Surrogate-model predictions

| Crystal | Functional | Remark | Interface separation energy [J/m2] |
|---|---|---|---|
| RbF(100)/Bi2TeO6(010) stack | estimated r2SCAN+rVV10 | - | 0.79 |
| Fm-3m LiI(110) on Fm-3m Cs2ZrCl6(110) | estimated r2SCAN+rVV10 | - | 0.21 |
| Pm-3m LaPd3(100) on Cmcm Sr3Sn2O7(100) | estimated r2SCAN+rVV10 | this method failed a lab check: work of separation | 1.91 |
| TiIr3(111)/LaCu2(0001) stack | estimated r2SCAN+rVV10 | - | 3.65 |
| LaZn5(0001)/NbGa3(001) stack | estimated r2SCAN+rVV10 | - | 2.8 |
| Pm-3m ZrRu(111) on Im-3m Ta(111) | estimated r2SCAN+rVV10 | - | 6.62 |
| Ba5Nb4O15(0001)/LaOBr(001) stack | estimated r2SCAN+rVV10 | - | 0.29 |
| Ta5B6(010)/monoclinic HfZrO4(001) [ferroelectric hafnia (100)] stack | estimated r2SCAN+rVV10 | this method failed a lab check: work of separation | 1.58 |
| FeP2(101)/Si(110) stack | estimated r2SCAN+rVV10 | - | 2.57 |
| Sr2TiO4(001)/ThO2(110) stack | estimated r2SCAN+rVV10 | - | 1.59 |
| P63/mmc WSe2(0001) on P4/nmm CaHBr(001) | estimated r2SCAN+rVV10 | - | 0.23 |
| Pm-3m ThRh3(110) on P63/mcm Hf5Ge3(10-10) | estimated r2SCAN+rVV10 | - | 5.46 |